Estimates, from a fitted model

Each compound, then its ML-estimated Debye temperature Θ_D [kelvin]
Ru2Tm: 251
GaO2: 580
BaEuZr2S6 (space group Pnma): 287
LuCoN2: 413
PrIr2Si2: 338
NaAl0.97Ga0.03Si: 375
TaIr2C2 (space group Cc): 299
MnTeCu2: 202
ScSe3: 233
NdCdAg4: 211
Re0.87V0.13: 351
YScP0.86Sb0.14 (space group P4/nmm): 376
Hg2Mg2O7: 342
BaAg2SnTe2O2: 170
L21 Ni2MnSi: 350
Sn2GeS4: 213
Er4Ga12Fe0.268S0.402: 303
Pd2.04Nb18.36Ru5.7Ge3.9: 348
CrGe2Pd2 (space group I4/mmm): 251
As2Te2.7Se0.3: 187
As0.99Sn0.01 (space group R-3m): 277
CdHgTe2: 144
CuIr2Te3.8S0.2: 159
Zr3F4Mn4: 387
Ga0.89Al0.11O2 (space group P42/mnm): 596
Sn2AuI: 140
Ca0.8Sr0.2CuAs (space group P63/mmc): 323
Ca2GdWS6: 288
Tl0.9Li0.1Br: 112
SrAg2GeSe4: 176
Ca2K6P5: 256
CeNi2P0.59Ge1.41: 327